Machine-learning estimates, not calculations

{"compound": "ZnO", "system": "migration of the vanadium interstitial, net charge +5", "method": "estimated HSE06", "migration barrier [eV]": 1.52}
{"compound": "SiC", "space_group": "P63mc", "system": "I migration by the interstitial mechanism, 4H, charge +1", "method": "ML-estimated r2SCAN", "migration barrier [eV]": 1.63}
{"compound": "bixbyite Y2O3", "space_group": "Ia-3, No. 206", "system": "migration of the As interstitial, singly positive", "method": "surrogate r2SCAN", "migration barrier [eV]": 1.06}
{"compound": "orthorhombic YF3", "space_group": "Pnma, No. 62", "system": "migration of the Sn interstitial, net charge +4", "method": "estimated r2SCAN", "migration barrier [eV]": 2.19}
{"compound": "bixbyite Sc2O3", "space_group": "Ia-3, No. 206", "system": "migration of the S interstitial, doubly negative", "method": "surrogate r2SCAN", "migration barrier [eV]": 1.83}
{"compound": "tetragonal ZrO2", "space_group": "P4_2/nmc, No. 137", "system": "migration of the Ar interstitial, net charge 0", "method": "ML-estimated r2SCAN", "migration barrier [eV]": 1.23}
{"compound": "HfO2", "space_group": "P21/c", "system": "Te migration by the vacancy mechanism, monoclinic, on O's site, paired with a vacancy of O, charge 0", "method": "surrogate HSE06", "migration barrier [eV]": 3.41}
{"compound": "hexagonal BN", "space_group": "P6_3/mmc, No. 194", "system": "migration of the Re interstitial, singly positive", "method": "ML-HSE06", "migration barrier [eV]": 0.65}
{"compound": "HfZrO4", "space_group": "Pc", "system": "Ta migration by the interstitial mechanism, ordered ferroelectric, charge +3", "method": "estimated r2SCAN", "migration barrier [eV]": 2.3}
{"compound": "LaAlO3", "space_group": "R-3c", "system": "In migration by the interstitial mechanism, rhombohedral, charge +1", "method": "estimated r2SCAN", "migration barrier [eV]": 1.12}
{"compound": "ZnSe", "system": "migration of the As interstitial, singly positive", "method": "surrogate HSE06", "migration barrier [eV]": 0.69}
{"compound": "Ge", "system": "migration of the Mg interstitial, net charge 0", "method": "estimated r2SCAN", "migration barrier [eV]": 1.1}